Estimates, from a fitted model

# ML-estimated Debye θ [kelvin]; ML-estimated highest phonon frequency [cm^-1]
SrGe₀.₄P₀.₆Pt₃ is 205, 350
Ni₂LiSr₂N₃ is 358, 880
RuAl₅CoNiCuFe is 485, 390
AlCl₃O₉ is 312, 1100
ZnAsInO is 271, 480
Y₂Si₅Ru₃ is 435, 450
Zn₀.₈Au₀.₂ is 255, 200
Ir₃Gd₇ is 172, 160
Ag0.02Cu0.03ZrTe3 is 183, 210
NiHf₆Bi₂ is 241, 210
V₂Al₄Hf is 511, 400
Pt₃Rb₂Se₄ is 119, 240
Co₁.₄₆Fe₀.₅₄MnGa is 364, 280
SiCu₂ is 382, 340
WSn₂ is 297, 210
Sr2Mn2NiAs2O2 (I4/mmm) is 260, 440
Mg₃Bi₁.₉₈Te₀.₀₂ is 172, 230
EuAl2Sb2 is 240, 340
Sr₈Al₁₈.₆Si₂₇.₄ is 423, 450
Sr₃Cr₂Si₃O₁₂ is 607, 950
Mo6NO6 is 462, 730
CoF1.7Cl0.3 is 372, 530
RbAg2Se2 is 157, 180
Y₂Yb is 168, 140